A fitted model's guesses for real and hypothetical materials (not simulated directly):

| formula | theory | remark | conduction band discontinuity ΔEc (positive if higher in the second layer) [eV] |
|---|---|---|---|
| In0.0625Ga0.9375As/AlAs0.625Sb0.375 on GaP(001) | ML-HSE06 with spin–orbit coupling | this method failed a lab check | -0.45 |